Machine-learning estimates, not calculations

At the estimated r2SCAN+rVV10 level, P63/mcm Sc5Si3(0001) on P-3m1 BaMg2Sb2(0001) (remark: this method failed a lab check: work of separation) shows a work of separation of 2.18 J/m².

At the estimated r2SCAN+rVV10 level, P4/mmm TiAlN2(110) [rock salt (100)] on R32 Ni3S2(01-12) shows a work of separation of 2 J/m².

At the estimated r2SCAN+rVV10 level, a film of Na(110) [Im-3m] on CaGe2O5(010) [P-1] (remark: this method failed a lab check: work of separation) shows a work of separation of 0.74 J/m².

At the estimated r2SCAN+rVV10 level, a film of NbIr3(111) [Pm-3m] on CuAl2(211) [I4/mcm] shows a work of separation of 4.46 J/m².

According to estimated r2SCAN+rVV10, a film of SrAg5(10-10) [P6/mmm] on BaHCl(001) [P4/nmm] (remark: this method failed a lab check: work of separation) has a work of separation of 0.47 J/m².

According to estimated r2SCAN+rVV10, Co(0001) on a B-terminated MgB2(10−14) substrate (remark: this method has passed no lab check, and failed one on pairs that react) has a work of separation of 2.96 J/m².

According to estimated r2SCAN+rVV10, P-31c Ti3O(0001) on Fm-3m Ni(111) has a work of separation of 5.63 J/m².

At the estimated r2SCAN+rVV10 level, P-31m Li2ZrF6(10-10) on Fm-3m Na2Te(110) shows a work of separation of 0.4 J/m².

At the estimated r2SCAN+rVV10 level, a film of Sc2C(0001) [P-3m1] on CoSn2(110) [I4/mcm] shows a work of separation of 2.48 J/m².

At the estimated r2SCAN+rVV10 level, P42/mnm MoO2(100) on P63/mmc Pt2Si3(0001) shows a work of separation of 1.59 J/m².

At the estimated r2SCAN+rVV10 level, a film of HfC(100) [Fm-3m] on IrO2(110) [P4_2/mnm] shows a work of separation of 2.61 J/m².

According to estimated r2SCAN+rVV10, Pm-3m ScPt3(111) on R-3c TeO3(0001) (remark: this method failed a lab check: work of separation) has a work of separation of 3.54 J/m².